All values below are estimates from a machine-learned model of what the named method would give, not calculations or measurements. Some random noise has been added.

The surrogate r2SCAN result for the solute segregation energy (energy with the dopant at its preferred interface site less that with it in the semiconductor) of the Ge-on-Si substitution at the junction of V3Sn (relaxed from COD 1540204) and Si(110) (remark: an idealized interface) is about 0.16 eV.
Within the surrogate r2SCAN approximation, the bulk-to-interface segregation energy for the YC2/Si(110) heterointerface hosting one F atom in an interstitial position (remark: an idealized interface) takes the value -2.1 eV.
The surrogate r2SCAN functional places the dopant segregation energy for the Ag_i defect placed at the a-Al2Si2O7-on-Ge(001) interface (remark: an idealized interface; a learned potential made the glass) at -2.42 eV.
For the bulk-to-interface transfer energy (dopant energy at the best interface site minus that in the semiconductor) of an interstitial H atom at the interface that Si(001) forms with Sc3Si5 (remark: an idealized interface), surrogate r2SCAN yields about -1.45 eV.
We report the surrogate r2SCAN bulk-to-interface segregation energy for an interstitial Li atom at the a-Ho0.7Si0.3O1.41N0.16/Ge(001) interface (remark: an idealized interface; a learned potential made the glass) as -2.7 eV.
For the Sn_Si substitutional defect located at the Si(001)/Pt2Ge boundary (remark: an idealized interface), surrogate r2SCAN gives the segregation energy per atom (most stable interface position minus a position inside the semiconductor) as about -0.8 eV.
